Estimates for ideal, clean interfaces

Task: estimate the ML-r²SCAN+rVV10 result for the orthorhombic IrSi(010)/hexagonal NbN(10-11) interface.
Answer: separation work 3.84 J/m²

Task: estimate the ML-r²SCAN+rVV10 result for the orthorhombic YSi(001)/D0a TaNi3(010) interface.
Answer: separation work 3.59 J/m²

Q: What does ML-r²SCAN+rVV10 give for the fcc Pt(100)/trigonal Ge2Sb2Te5(0001) interface (remark: this method failed a lab check: work of separation)?
A: The separation work is 1.92 J/m².

Task: estimate the ML-r²SCAN+rVV10 result for the tetragonal Ba2OTe(001)/tetragonal LaOBr(001) interface.
Answer: separation work 0.24 J/m²

Task: estimate the ML-r²SCAN+rVV10 result for the tetragonal MoSi2(101)/cubic MgAu(100) interface.
Answer: separation work 2.48 J/m²

Q: What does ML-r²SCAN+rVV10 give for the rhombohedral CrI3(0001)/tetragonal ScVO4(100) interface?
A: The separation work is 0.27 J/m².

Task: estimate the ML-r²SCAN+rVV10 result for the rhombohedral Sb(01-15)/zinc-blende AlSb(111)B interface (remark: this method failed a lab check: work of separation).
Answer: separation work 0.73 J/m²

Task: estimate the ML-r²SCAN+rVV10 result for the fcc Rh(111)/trigonal CaZn2P2(0001) interface (remark: this method failed a lab check: work of separation).
Answer: separation work 2.53 J/m²

Task: estimate the ML-r²SCAN+rVV10 result for the L12 NbIr3(111)/monoclinic NbSb2(10-1) interface.
Answer: separation work 2.53 J/m²

Task: estimate the ML-r²SCAN+rVV10 result for Pnma Ni2Ge(001) on P63/mmc Li3As(0001) (remark: this method failed a lab check: work of separation).
Answer: separation work 1.92 J/m²

Task: estimate the ML-r²SCAN+rVV10 result for Pm-3m TlCl(110) on Fm-3m LiBr(110).
Answer: separation work 0.61 J/m²

Q: What does ML-r²SCAN+rVV10 give for the CaCu5-type YCo5(0001)/trigonal La2O2Se(0001) interface (remark: this method failed a lab check: work of separation)?
A: The separation work is 1.38 J/m².

Task: estimate the ML-r²SCAN+rVV10 result for P4/mmm NbRu(110) on I4/mcm Mo5Si3(101).
Answer: separation work 4.73 J/m²

Q: What does ML-r²SCAN+rVV10 give for the cubic TaIr3(111)/TiSi2-type RuAl2(101) interface (remark: this method failed a lab check: work of separation)?
A: The separation work is 5.01 J/m².

Task: estimate the ML-r²SCAN+rVV10 result for the tetragonal TiAl(110)/orthorhombic LaAsTe(001) interface (remark: this method failed a lab check: work of separation).
Answer: separation work 1.5 J/m²

Task: estimate the ML-r²SCAN+rVV10 result for the orthorhombic Si2N2O(110)/tetragonal LaCuOSe(101) interface.
Answer: separation work 1.34 J/m²

Q: What does ML-r²SCAN+rVV10 give for the cubic Fe(111)/cubic SrF2(110) interface (remark: this method failed a lab check: work of separation)?
A: The separation work is 0.57 J/m².

Task: estimate the ML-r²SCAN+rVV10 result for Ce(111) on a thortveitite-type Sc2Si2O7(110) substrate (remark: this method failed a lab check: a work of adhesion's change between two substrates).
Answer: ideal work of separation (W_sep) 1.3 J/m²

Task: estimate the ML-r²SCAN+rVV10 result for Pnma Cr3C2(100) on Pm-3m NbIr3(100).
Answer: separation work 5.75 J/m²

Q: What does ML-r²SCAN+rVV10 give for the tetragonal CuAl2(110)/cubic ZrN(100) interface?
A: The separation work is 1.94 J/m².

Task: estimate the ML-r²SCAN+rVV10 result for the cubic TmMg(110)/rhombohedral Bi2Se3(0001) interface (remark: this method failed a lab check: work of separation).
Answer: separation work 2.3 J/m²

Q: What does ML-r²SCAN+rVV10 give for the trigonal TiTe2(0001)/cubic Cs2TeCl6(111) interface (remark: this method failed a lab check: work of separation)?
A: The separation work is 0.22 J/m².

Task: estimate the ML-r²SCAN+rVV10 result for I4/mmm NbGa3(001) on Fm-3m Ir2P(100).
Answer: separation work 5.93 J/m²

Task: estimate the ML-r²SCAN+rVV10 result for the cubic Li2Te(111)/cubic GaP(111)A interface.
Answer: separation work 0.62 J/m²